Surrogate-model predictions

We ran surrogate HSE on Br_O–S_O in monoclinic hafnium dioxide and found that its binding energy E_b (> 0 is attractive) for (Br_O–S_O)^{-} formed from Br_O^{-} + S_O^{0} is 0.71 eV.
We ran estimated HSE on C_Ga–N_As in ZB gallium(III) arsenide and found that its binding energy E_b (> 0 is attractive) for E_F = E_v + E_g/2 is -0.09 eV.
When Sb_Al–Zr_Al in θ-aluminium oxide [C2/m] is calculated with estimated HSE, the binding energy E_b (> 0 is attractive) for neutral pair from neutral constituents is 0.73 eV.
When the complex formed by substitutional Al on the Si site and substitutional vanadium on the Si site in 3C-carborundum [F-43m] is calculated with surrogate HSE, the binding energy E_b (> 0 is attractive) for neutral pair from neutral constituents is 1.43 eV.
When La_Mg–Na_Mg in B1 magnesia is calculated with ML-predicted HSE, the binding energy E_b (> 0 is attractive) for E_F = E_v + E_g/2 is 0.43 eV.
When I_O–V_Sn in rutile stannic oxide [P42/mnm] is calculated with ML-predicted HSE, the binding energy E_b (> 0 is attractive) for (I_O–V_Sn)^{3-} formed from I_O^{+} + V_Sn^{4-} is 3.8 eV.
We ran ML-predicted HSE on Fe_Ga–Sr_Ga in β-gallia [C2/m] and found that its binding energy E_b (> 0 is attractive) for Fermi level at the host's own trapped hole's level is 0.21 eV.
When Al on Zr's site next to P on O's site in HfZrO4 [Pc] (an ordered alloy) is calculated with ML-HSE, the binding energy E_b (> 0 is attractive) for (Al_Zr–P_O)^{2-} formed from Al_Zr^{-} + P_O^{-} is 0.36 eV.
When H_i–Mn_i in wurtzite zinc(II) oxide is calculated with estimated HSE, the binding energy E_b (> 0 is attractive) for (H_i–Mn_i)^{4+} formed from H_i^{+} + Mn_i^{3+} is -1.12 eV.
When Be_Si–Na_Si in α-quartz silicon dioxide is calculated with ML-predicted HSE, the binding energy E_b (> 0 is attractive) for (Be_Si–Na_Si)^{5-} formed from Be_Si^{2-} + Na_Si^{3-} is -2.91 eV.
We ran ML-estimated HSE on C on N's site next to Ta on Ga's site in wurtzite GaN [P63mc] and found that its binding energy E_b (> 0 is attractive) for (C_N–Ta_Ga)^{0} formed from C_N^{-} + Ta_Ga^{+} is 0.79 eV.
We ran ML-estimated HSE on O_Si–Sn_Ge in zinc-blende SiGe (an ordered alloy) and found that its binding energy E_b (> 0 is attractive) for (O_Si–Sn_Ge)^{2-} formed from O_Si^{2-} + Sn_Ge^{0} is 0.64 eV.